compound & space group & functional & birefringence at long wavelengths \\
\hline
NiGeO2 & C2/m & ML-r2SCAN+U shifted to the HSE06 gap & 0.263 \\
LiTlZnS$_{2}$ (lithium thallium zinc sulfide) & C2/m, No. 12 & ML-r2SCAN+rVV10 shifted to the HSE06 gap & 0.086 \\
LiPbZrVO6 & R3 & ML-r2SCAN shifted to the HSE06 gap+SOC & 0.071 \\
Be4MnSe5 & C2/m & ML-r2SCAN shifted to the HSE06 gap & 0.028 \\
CsRbMo$_{3}$O$_{10}$ (cesium rubidium molybdenum oxide) & P-1, No. 2 & ML-r2SCAN shifted to the HSE06 gap & 0.057 \\
Sr$_{3}$MoO$_{6}$ (strontium molybdenum oxide) & R-3, No. 148 & ML-r2SCAN shifted to the HSE06 gap & 0.0216 \\
Cu$_{3}$Ti$_{2}$P$_{2}$O$_{12}$ & C2/m, No. 12 & ML-r2SCAN shifted to the HSE06 gap & 0.142 \\
InGaSe$_{3}$ (indium gallium selenide) & P6$_{1}$, No. 169 & ML-r2SCAN+rVV10 shifted to the HSE06 gap & 0.027 \\
Cs$_{6}$Ni$_{5}$F$_{16}$ (cesium nickel fluoride) & Cmce, No. 64 & ML-r2SCAN+U shifted to the HSE06 gap & 0.0048 \\
UCu$_{2}$NpO$_{2}$S$_{2}$ & P4mm, No. 99 & ML-r2SCAN shifted to the HSE06 gap & 0.206 \\
MoTeO6 & Pc & ML-r2SCAN shifted to the HSE06 gap & 0.086 \\
K$_{2}$LiScBr$_{6}$ (potassium lithium scandium bromide) & R3, No. 146 & ML-r2SCAN+rVV10 shifted to the HSE06 gap & 0.0048 \\
Ba5La9Ta12In2O35 & Cc & ML-r2SCAN+U shifted to the HSE06 gap & 0.246 \\
SrYGaS$_{4}$ (strontium yttrium gallium sulfide) & P6$_{3}$cm, No. 185 & ML-r2SCAN+rVV10 shifted to the HSE06 gap & 0.051 \\
ZnCd4Te5 & R3m & ML-r2SCAN shifted to the HSE06 gap+SOC & 0.0140 \\
Ba$_{2}$Cd(PO$_{4}$)$_{2}$ & C2/m, No. 12 & ML-r2SCAN shifted to the HSE06 gap & 0.0215 \\
C$_{11}$H$_{16}$Cl$_{2}$N$_{2}$OPdMo & P-1, No. 2 & ML-r2SCAN+rVV10 shifted to the HSE06 gap & 0.221 \\
YHSe$_{2}$ & R3m, No. 160 & ML-r2SCAN+rVV10 shifted to the HSE06 gap & 0.111 \\
aluminum niobate & I-4, No. 82 & ML-r2SCAN+rVV10 shifted to the HSE06 gap & 0.0039 \\
RbPuSe4 & P4/nbm & ML-r2SCAN+rVV10 shifted to the HSE06 gap & 0.53 \\
Cs3Ca2USe6 & C2/m & ML-r2SCAN+rVV10 shifted to the HSE06 gap & 0.053 \\
barium metaniobate & P2$_{1}$/m, No. 11 & ML-r2SCAN shifted to the HSE06 gap & 0.095 \\
AuGaSiO5 & Cm & ML-r2SCAN shifted to the HSE06 gap & 0.27 \\
ZnMnSF5 & P1 & ML-r2SCAN+U shifted to the HSE06 gap & 0.198 \\